Estimated by a model fitted to DFT

At the ML-estimated DFT-HSE06 level, the manganese-tungsten pair (Mn(Hf)–W(Hf)) in monoclinic HfO2 (space group P21/c, #14) (remark: shallow levels aren't counted) shows a donor level (+/0) above Ev of 2.42 eV.